Estimates from a network trained on simulations for possibly hypothetical materials (not calculations).

When the (10-11) face of lanthanum heptatantalate (LaTa7O19) (No. 188) (from the bulk band edges) is calculated with ML-DFT-HSE06, the ionisation energy is 8.42 eV. When the (001) face of Ni1 Pt5 Rh4 (No. 47) is calculated with ML-DFT-r2SCAN, the E_surf is 2.09 J/m². When PbSn0.5Ti0.5O3/CaZrO3 on SrTiO3(001) is calculated with an ML model of a dielectric-dependent hybrid with spin–orbit coupling (remark: this method failed a lab check), the conduction band offset ΔEc (positive if lower in PbSn0.5Ti0.5O3) is 1.93 eV. We ran an ML model of the study of a defect (r2SCAN, against HSE06's band edges) on hydrogen in an interstitial position (H_i) in Mg1 O2 Sr1 (No. 152) (remark: further charges may be stable) and found that its mid-gap defect formation energy in the most favourable chemical-potential limit is 0.80 eV.